ML estimates for materials that may not exist (not first-principles results)

Fr2IrBr4Cl2 (I4/mmm) by ML-r2SCAN+rVV10 → gravimetric heat capacity at constant volume (298 K) 0.215 J g⁻¹ K⁻¹
cubic pyrochlore Tm2Ge2O7 by ML-r2SCAN → gravimetric heat capacity at constant volume (298 K) 0.339 J g⁻¹ K⁻¹
Na4Mn2O5 (Fddd) by ML-r2SCAN+U → gravimetric heat capacity at constant volume (298 K) 0.775 J g⁻¹ K⁻¹
Li2S3 (Cmc21) by ML-r2SCAN+rVV10 → gravimetric heat capacity at constant volume (298 K) 1.00 J g⁻¹ K⁻¹
Ag2TiNiO4 (P-3m1) by ML-r2SCAN → gravimetric heat capacity at constant volume (298 K) 0.416 J g⁻¹ K⁻¹
NaFe4Ag3O8 (C2/c) by ML-r2SCAN → gravimetric heat capacity at constant volume (298 K) 0.461 J g⁻¹ K⁻¹
Ba4SbAsO (I4mm) by ML-r2SCAN+rVV10 → gravimetric heat capacity at constant volume (298 K) 0.221 J g⁻¹ K⁻¹
AcOI (P4/nmm) by ML-r2SCAN → gravimetric heat capacity at constant volume (298 K) 0.189 J g⁻¹ K⁻¹
IrSbS4 (C2/m) by ML-r2SCAN+rVV10 → gravimetric heat capacity at constant volume (298 K) 0.298 J g⁻¹ K⁻¹
Ac2InAlO6 (Immm) by ML-r2SCAN → gravimetric heat capacity at constant volume (298 K) 0.293 J g⁻¹ K⁻¹
BaVF5 (Amm2) by ML-r2SCAN+U → gravimetric heat capacity at constant volume (298 K) 0.531 J g⁻¹ K⁻¹
Li2SrSnS4 (I-42m) by ML-r2SCAN → gravimetric heat capacity at constant volume (298 K) 0.517 J g⁻¹ K⁻¹
MnTi2O6 (P42/mnm) by ML-r2SCAN+U → gravimetric heat capacity at constant volume (298 K) 0.658 J g⁻¹ K⁻¹
GeAs2 (P21/c) by ML-r2SCAN → gravimetric heat capacity at constant volume (298 K) 0.314 J g⁻¹ K⁻¹
SrSbF5 (Pbcm) by ML-r2SCAN → gravimetric heat capacity at constant volume (298 K) 0.510 J g⁻¹ K⁻¹
BaSr5Te3Se5 (P1) by ML-r2SCAN+rVV10 → gravimetric heat capacity at constant volume (298 K) 0.250 J g⁻¹ K⁻¹
Cs2S3 (Cmc21) by ML-r2SCAN+rVV10 → gravimetric heat capacity at constant volume (298 K) 0.321 J g⁻¹ K⁻¹
CsNb(PO4)2 (C2/m) by ML-r2SCAN+U → gravimetric heat capacity at constant volume (298 K) 0.487 J g⁻¹ K⁻¹
Ni2Al5 (P63/mmc) by ML-r2SCAN → gravimetric heat capacity at constant volume (298 K) 0.606 J g⁻¹ K⁻¹
CaSrAg2Se2F2 (P4mm) by ML-r2SCAN → gravimetric heat capacity at constant volume (298 K) 0.352 J g⁻¹ K⁻¹
TbPt4Ag (Cmmm) by ML-r2SCAN → gravimetric heat capacity at constant volume (298 K) 0.139 J g⁻¹ K⁻¹
RbCaP3O9 (Cc) by ML-r2SCAN → gravimetric heat capacity at constant volume (298 K) 0.629 J g⁻¹ K⁻¹
C5H10N2O7P2 (P-1) by ML-r2SCAN+rVV10 → gravimetric heat capacity at constant volume (298 K) 0.99 J g⁻¹ K⁻¹
HfOSe (P213) by ML-r2SCAN → gravimetric heat capacity at constant volume (298 K) 0.234 J g⁻¹ K⁻¹
Pd8Au7In3 (Amm2) by ML-r2SCAN → gravimetric heat capacity at constant volume (298 K) 0.170 J g⁻¹ K⁻¹
ZnPt(BO3)2 (R-3) by ML-r2SCAN → gravimetric heat capacity at constant volume (298 K) 0.401 J g⁻¹ K⁻¹
Sm2Hf2Mg5Nb4O22 (P3) by ML-r2SCAN → gravimetric heat capacity at constant volume (298 K) 0.436 J g⁻¹ K⁻¹
AuPO4 (C2/c) by ML-r2SCAN → gravimetric heat capacity at constant volume (298 K) 0.333 J g⁻¹ K⁻¹
CsSrPSe4 (P21/m) by ML-r2SCAN+rVV10 → gravimetric heat capacity at constant volume (298 K) 0.288 J g⁻¹ K⁻¹
Ca2MgPo3S6 (R-3) by ML-r2SCAN+rVV10 → gravimetric heat capacity at constant volume (298 K) 0.304 J g⁻¹ K⁻¹
Sr2InOsO6 (P-1) by ML-r2SCAN → gravimetric heat capacity at constant volume (298 K) 0.351 J g⁻¹ K⁻¹
InCr2CoO6 (R3) by ML-r2SCAN+U → gravimetric heat capacity at constant volume (298 K) 0.482 J g⁻¹ K⁻¹